{"formula": "O18Pd3Ta2Ti4", "sg": "P1", "xc": "ML-r2SCAN shifted to the HSE06 gap", "optical birefringence (λ → ∞)": 0.206}